Surrogate-model predictions

Q: What does ML-HSE06 give for the nearest-neighbour configuration of Fe on the Hf sublattice and one Ba atom in place of a host Hf atom in monoclinic HfO2?
A: The binding energy (Fermi level at mid-gap) is 0.07 eV.